Cu3La4O12Rh (space group P21/c, #14) | ML-r²SCAN+U | predicted band gap 0.23 eV
HfMn2Se4 (space group C2/m, #12) | ML-r²SCAN+rVV10 (remark: without LO-TO splitting) | highest zone-center phonon frequency 239 cm⁻¹
O18Pu4Se2Sn3 (space group Cm, #8), (20-1) facet | ML-r²SCAN+rVV10 | ionization potential 6.51 eV
a-Si0.45Sc0.43Ba0.12Ox | ML-r²SCAN+rVV10 (remark: a learned potential made the glass) | formation energy -3.37 eV/atom
β-AlxIn1−xGaO3 (x = 0.5)/β-Al1.5In0.25Ga0.25O3, coherently strained to (001)-oriented β-Al0.75Ga1.25O3 | an ML model of a dielectric-dependent hybrid + spin-orbit coupling (remark: this method failed a lab check) | electron barrier from the first layer into the second 0.99 eV
ordered Cd0.75Hg0.25Se (space group P-43m, #215), selenium self-interstitial | ML-r²SCAN+rVV10 with HSE06 band edges (remark: further charges may be stable) | transition level above valence band (+1/0) 0.37 eV
S3SrTe (space group P21/m, #11) | ML-HSE06 | predicted band gap 1.35 eV
TaTiNb3Pd (space group P-3m1) | ML-r2SCAN | predicted band gap 0.00 eV